{"formula": "ScSiTaON glass (18.3 at.% Sc, 16.5 at.% Si, 2.6 at.% Ta, 53.8 at.% O and 8.8 at.% N)", "xc": "an ML model of a learned potential", "density [g/cm³]": 3.58}
{"formula": "amorphous Sb14Se86", "xc": "an ML model of a learned potential", "density [g/cm³]": 4.53}
{"formula": "TeTaScON glass (29.5 at.% Te, 5.5 at.% Ta, 1.8 at.% Sc, 38.5 at.% O and 24.6 at.% N)", "xc": "an ML model of a learned potential", "density [g/cm³]": 5.13}
{"formula": "silicon tantalum titanium oxide glass (Si0.64Ta0.33Ti0.03O2.165)", "xc": "an ML model of a learned potential", "density [g/cm³]": 3.79}
{"formula": "lanthanum aluminum silicon titanium oxide glass (La0.56Al0.25Si0.1Ti0.09O1.595)", "xc": "an ML model of a learned potential", "density [g/cm³]": 5.03}
{"formula": "silicon aluminum oxide glass (Si0.84Al0.16O1.92)", "xc": "an ML model of a learned potential", "density [g/cm³]": 2.24}
{"formula": "GaSrYON glass (28.3 at.% Ga, 12.1 at.% Sr, 4.5 at.% Y, 42.4 at.% O and 12.7 at.% N)", "xc": "an ML model of a learned potential", "density [g/cm³]": 4.42}
{"formula": "SiTaAlON glass (24.6 at.% Si, 7.4 at.% Ta, 1.7 at.% Al, 58.3 at.% O and 8 at.% N)", "xc": "an ML model of a learned potential", "density [g/cm³]": 3.47}
{"formula": "silicon strontium oxide glass (Si0.78Sr0.22O1.78)", "xc": "an ML model of a learned potential", "density [g/cm³]": 2.74}
{"formula": "amorphous La57Si38Y5 oxide", "xc": "an ML model of a learned potential", "density [g/cm³]": 5.00}
{"formula": "Te-Si-Ge-Se glass (28 at.% Si, 22 at.% Ge and 9 at.% Se, balance Te)", "xc": "an ML model of a learned potential", "density [g/cm³]": 4.39}
{"formula": "amorphous Al47Sr30Si23 oxide", "xc": "an ML model of a learned potential", "density [g/cm³]": 3.26}